Neural-network predictions for real and hypothetical materials (not first-principles results):

Compound  Symmetry  Functional  Atomization energy per atom [eV/atom]
RbKLi2Cl4  I222  ML-r2SCAN+rVV10  3.43